About these data: all values are estimated by a machine-learned model of the named method and are neither calculated nor measured. Some random noise has been added.

System: the Ir(001)/Al2O3(100) (β-gallia structure) junction incorporating an amount of B equivalent to 0.44 ML (remark: this method failed a lab check: a work of adhesion's change between two substrates); functional: ML-r2SCAN+rVV10; impurity-modified work of separation: about 1.0 J/m2.
According to ML-r2SCAN+rVV10, the interfacial work of separation (both surfaces relaxed, impurity retained by the one that binds it more strongly) for the Mo(110)/Mo2C(101) (ζ-Fe2N structure) boundary decorated with 4.7 atoms/nm² of S (remark: this method has passed no lab check, and failed one on pairs that react) equals about 2.2 J/m².
For the relaxed separation work (lower of the values for leaving the impurity on the film or on the substrate) of Al(111) deposited over an amount of F equivalent to 0.89 ML on C49-type TiSi2(010) (remark: not checked against measurements), ML-r2SCAN yields 0.1 J/m².
Note that the ML-r2SCAN work of adhesion (energy per area to part the interface into relaxed surfaces, leaving the impurity where the energy is lower) for the TiN(001)/N-ended TaN(10-12) (tungsten carbide structure) stack with 11.7 N atoms per square nanometre between the layers (remark: not checked against measurements) is about 0.6 J/m².
The entry for Sn(100) on spinel-type ZnAl2O4(001) with an amount of N equivalent to 1.00 ML trapped beneath the film (remark: this method failed a lab check: a work of adhesion's change between two substrates) records the ML-r2SCAN+rVV10 relaxed separation work as 0.60 J/m².
If ML-r2SCAN+rVV10 is used for a film of CuZn(110) on N-ended tungsten carbide-type TaN(0001) with S impurities at 1.1e15 cm⁻² at the interface (remark: this method has passed no lab check, and failed one on pairs that react), the resulting work of separation (relaxed separated slabs minus the joined interface, per unit area, with the impurity on its preferred side) is 0.15 J/m2.
Our ML-r2SCAN estimate of the interfacial work of separation for Ti2N(101) (anti-rutile structure) coated with Ag(111), with 4.4e14 atoms/cm² of F at the boundary (remark: not checked against measurements) is 0.61 J/m2.
Entry for the Ca(001)/aluminium diboride-type ScB2(10-11) junction incorporating F at a dose of 4.8e14 cm^-2 (remark: not checked against measurements): ML-r2SCAN film-substrate work of separation (including relaxation, with the impurity remaining on the surface where it is more stable) = about 1.57 J/m2.
The relaxed separation work obtained with ML-r2SCAN+rVV10 for W(110) on TiC(110) (rock salt structure) with an amount of Si equivalent to 0.55 ML between them (remark: this method has passed no lab check, and failed one on pairs that react) is 3.3 J/m2.
